Q: What does ML-r²SCAN+rVV10 with HSE06 band edges give for a SiC (111)B [F-43m]/trigonal TiS2 (0001) stack?
A: The VBO (SiC − TiS2) is -0.74 eV.

Task: estimate the ML-r²SCAN+rVV10 with HSE06 band edges result for Pmc21 AlInN2(100) [wurtzite (11-20)] on P4/nmm PbClF(001).
Answer: VBO (AlInN2 − PbClF) 1.19 eV

Task: estimate the ML-r²SCAN+rVV10 with HSE06 band edges result for a cubic NaCl (110)/cubic PbTiO3 (110) stack.
Answer: VBO (NaCl − PbTiO3) -1.59 eV

Task: estimate the ML-r²SCAN+rVV10 with HSE06 band edges result for a trirutile MgSb2O6 (100)/hexagonal WSe2 (0001) stack.
Answer: VBO (MgSb2O6 − WSe2) -3.47 eV